We used a machine-learned model to estimate what the named method would give for every value below; these are not calculations or measurements. Some random noise has been added.

The short answer is that the ML-DFT (r2SCAN) interface segregation energy (referenced to the dopant inside the semiconductor, negative if the best interface site attracts it) for one Ta atom in an interstitial position at the interface of nickel monosilicide (MnP type) on germanium (100) (remark: an idealized interface) is -2.8 eV.
This section concerns a vacant site bordered by one As and three P in substitutional positions in elemental silicon-I, whose full dissociation energy (cost of separating the cluster into a vacancy and individual dopants, all neutral) in ML-hybrid DFT (HSE06) is about 7.16 eV.
For reference, the ML-hybrid DFT (HSE06) binding energy (positive if they attract) (between neutral defects) for interstitial H next to interstitial Zn in zinc-blende GaSb (F-43m) is 1.1 eV.
ML-DFT (r2SCAN) predicts the relaxed work of separation (impurity left on the energetically preferred surface) for the silver (111)/germanium dioxide (101) (rutile structure) boundary decorated with H at 1.08 monolayer coverage (remark: not checked against measurements) to be about 0.42 J/m2.
In the ML-hybrid DFT (HSE06) description of an interstitial manganese atom neighboring an interstitial manganese atom in α-quartz GeO2 (P3_121), the binding energy (positive if they attract) (between neutral defects) is 1.2 eV.
Estimated E$_{bind}$ (neutral pair from neutral constituents, energy released on pairing) for a defect pair of H in an interstitial position and Cd on the Hf site in ordered Hf$_{0.5}$Zr$_{0.5}$O$_2$ (Pc, an ordered alloy) (ML-hybrid DFT (HSE06)): 4.8 eV.
The pair binding energy (positive = bound) for neutral defects for fluorine in an interstitial position paired with hydrogen at the oxygen position (Fᵢ–H(O)) in wurtzite ZnO (P6₃mc), according to ML-hybrid DFT (HSE06), is about 2.2 eV.
The ML-hybrid DFT (HSE06) result for the binding energy (positive if they attract) (between neutral defects) of Si_F–V_Ca in fluorite calcium difluoride is about 7.02 eV.
Q: What is the ML-hybrid DFT (HSE06) binding energy (positive if they attract) (between neutral defects) for Sn on Ge's site next to interstitial Hf in zinc-blende SiGe (F-43m, an ordered alloy)? A: 0.7 eV.
At the ML-r²SCAN+rVV10 level, the separation energy per unit area (after relaxation, impurity kept on the side that minimizes the energy) for the palladium (111)/indium oxide (11-20) (corundum structure) stack with F impurities at 3.3e14 cm⁻² between the layers (remark: this method failed a lab check: a work of adhesion's change between two substrates) is 1.6 J/m2.
The short answer is that the ML-hybrid DFT (HSE06) Eb (neutral defects, > 0 is attractive) for B in an interstitial position paired with Re at a substitutional site in diamond cubic elemental silicon (Fd-3m, No. 227) is about 2.9 eV.
Evaluating the total binding energy (fully separated minus clustered, neutral charge states throughout) for a single BBiV defect in diamond cubic Si (Fd-3m) with ML-hybrid DFT (HSE06) gives 2.83 eV.
The ML-DFT (r2SCAN) segregation energy per dopant atom for interstitial Sc where Sc5Si3 meets germanium (100) (remark: an idealized interface) is about -2.4 eV.
